Surrogate-model predictions for possibly hypothetical materials:

a fcc Th(100)/α-B6O(10-11) junction, lattice match 2 was studied in ML-r²SCAN+rVV10 (remark: this method failed a lab check), where its interfacial work of separation equals 3.89 J/m².
hexagonal Pm(0001) on top of monoclinic Lu2SiO5(10-1) was studied in ML-r²SCAN+rVV10 with HSE06 band edges (remark: this method failed a lab check; 4f levels left out), where its electron barrier height equals 1.35 eV.
Within an ML model of a dielectric-dependent hybrid+SOC, a BaTi0.75Hf0.25O3/KNbO3 heterostructure (substrate: KTaO3(001)) (remark: this method failed a lab check) is found to have a CBM of KNbO3 relative to BaHf0.25Ti0.75O3 of -0.48 eV.
The (100) facet of ordered HfGe0.25Si0.75 in #11 was studied in ML-PBEsol, where its surface energy σ equals 1.97 J/m².
A substitutional Pm impurity at the Mg site (Pm_Mg) in Mg2Si2AsP3 in #5 (at the allowed chemical potentials that minimize its formation energy) was studied in ML-r²SCAN with HSE06 band edges (remark: further charges may be stable), where its defect formation enthalpy with the Fermi energy at midgap equals 1.76 eV.
Within ML-r²SCAN+rVV10, a hexagonal Dy(10-10)/tetragonal Ga2AsP(001) [zincblende (100)] junction (remark: this method failed a lab check) is found to have an interfacial work of separation of 2.83 J/m².
Within ML-r²SCAN on a learned potential's paths, O vacancy (V_O) diffusion in MoRu7O16 in #71 (path: the easiest) is found to have a migration energy barrier of 1.57 eV.
Within ML-r2SCAN, HfTiGa2Ru4 in #2 is found to have a plasma frequency ω_p of 3.76 eV.
Within ML-r²SCAN+rVV10 with HSE06 band edges, P63/mmc C(0001) on C2/c GdNbO4(010) (remark: this method failed a lab check; 4f levels left out) is found to have an electron barrier height of 1.38 eV.
Within ML-r2SCAN, glassy 66SrO·30BaO·4WO3 (remark: a learned potential made the glass) is found to have a total dielectric constant (electronic + ionic) of 15.2.
the α-SrTa2O6(100)/cubic InP(111)A heterojunction, lattice match 2 was studied in ML-r²SCAN+rVV10 with HSE06 band edges, where its VBM of SrTa2O6 relative to InP equals -3.91 eV.
A substitutional Mg impurity at the Li site (Mg_Li) in Li3PO4 in #31 (at the allowed chemical potentials that minimize its formation energy) was studied in ML-r²SCAN with HSE06 band edges (remark: further charges may be stable), where its defect formation enthalpy with the Fermi energy at midgap equals 0.24 eV.
glassy 80.2ZrO2·14.4Al2O3·5.4Y2O3 was studied in ML-r²SCAN+rVV10 (remark: a learned potential made the glass), where its energy of formation ΔE_f equals -3.59 eV atom⁻¹.
Within ML-r2SCAN, Y2MnBiS6 in #6 (temp. 300 K) is found to have an isotopically pure lattice thermal conductivity of 1.33 W m⁻¹ K⁻¹.
Within ML-r²SCAN+rVV10, glassy Al0.79Zr0.21O0.959N0.431 (remark: a learned potential made the glass) is found to have a Young's modulus E of 169 GPa.
Within ML-r²SCAN+rVV10 with HSE06 band edges, the cubic Mg2Ge(110)/trigonal BaZnO2(10-10) heterojunction, lattice match 4 is found to have a VBM of Mg2Ge relative to BaZnO2 of 3.08 eV.